Cl3H2Li3 (space group C2/m, no. 12) by ML-r2SCAN+rVV10 => heat of formation -1.44 eV per atom
AsB2Sb (space group I-42d, no. 122) by ML-r2SCAN+rVV10 => heat of formation 0.07 eV per atom
O4Sc3 (space group Cmmm, no. 65) by ML-r2SCAN => heat of formation -3.60 eV per atom
La9Th2Bi2Pd3O9 (space group I4/mmm) by ML-r2SCAN => heat of formation -2.78 eV per atom
Lu15S12Se4Si4Ti5 (space group P3m1, no. 156) by ML-PBEsol => heat of formation -1.61 eV per atom
Ta3Cr7 (space group C2/m) by ML-r2SCAN => heat of formation 0.13 eV per atom
Ba2Co3Zr10 (space group C2/m, no. 12) by ML-r2SCAN => heat of formation 0.02 eV per atom
PtSe (space group I4/mmm, no. 139) by ML-HSE06 => heat of formation -0.38 eV per atom
Mg8Ni2Pt (space group C2/m, no. 12) by ML-r2SCAN => heat of formation -0.22 eV per atom
CaGe2PdRh (space group I-4m2, no. 119) by ML-r2SCAN => heat of formation -0.75 eV per atom
As4Os2PtRu2Sr (space group P1, no. 1) by ML-r2SCAN => heat of formation -0.39 eV per atom
KCsGa2Ti4O12 (space group P21/m) by ML-r2SCAN => heat of formation -2.85 eV per atom
YIr3B (space group Cm) by ML-r2SCAN => heat of formation -0.71 eV per atom
Ac2O8Si2Zn (space group R-3m, no. 166) by ML-r2SCAN+rVV10 => heat of formation -3.23 eV per atom
Al2Fe2Mn (space group Cmmm, no. 65) by ML-r2SCAN => heat of formation -0.17 eV per atom
CPu4Se3 (space group P-4, no. 81) by ML-r2SCAN => heat of formation -1.44 eV per atom